Machine-learning estimates, not calculations

When Ba migration by the vacancy mechanism in GaSb [F-43m] (zinc-blende, on Ga's site, paired with a vacancy of Ga, charge +2) is calculated with estimated DFT-r2SCAN, the migration barrier is 2.1 eV.

We ran estimated DFT-r2SCAN on Ga hopping between interstitial positions in zircon-type ZrSiO4 (charge state +3) and found that its migration barrier is 0.3 eV.

We ran ML-estimated DFT-r2SCAN on Ti hopping between interstitial positions in zincblende CdTe (charge state +4) and found that its migration barrier is 1.26 eV.

We ran estimated DFT-r2SCAN on Be migration by the vacancy mechanism in NiSi [Pnma] (orthorhombic, on Si's site, paired with a vacancy of Si) and found that its migration barrier is 1.21 eV.